Estimates, from a fitted model

Columns: ML-estimated formation enthalpy [eV/atom]; ML-estimated coefficient of thermal conductivity [W/(m K)]; ML-estimated Young's modulus [GPa]
Ta₁₂O₂₉: -3.05 5.1 209
TeMo: -0.26 7.1 60
AuSeCl: -0.21 1.02 24.2
Ru2O3: -1.00 26.0 255
PrZrScTl₂S₆: -1.66 0.85 70
CdBiSe₂Cl (space group No. 62): -0.68 0.59 43.2
SrCrSe₄: -0.98 1.23 39.3
Mn2As3F19: -2.38 1.65 17.8
DyNi₃Sb₂Br₃: -0.82 9.1 56
Sc₃Ag₄Mo₄Cl₃O₁₇: -2.05 1.11 49.2
CsGaH4: -0.25 1.77 13.0
CrS₂ (chromium disulfide): -0.76 13.2 108
spinel MnNi₂O₄: -1.58 7.2 159
Ho₂Mn₂S₇: -1.47 1.88 82
TaAl₁.₅Cu₀.₅ (space group No. 194): -0.38 28.7 281
ZrAgSN: -1.16 2.33 115
Li₂Al: -0.13 38.5 48.7
InFe: 0.02 9.9 113
ScCS3: -1.01 3.81 49.3
TiPb: -0.19 4.84 97
YbOH: -2.17 3.83 110
Cu₂O₄Si: -1.79 5.4 143
Ba₃AlTe₄Cl (space group No. 62): -1.80 0.62 39.4
La₂Te₂C₂: -1.04 3.02 61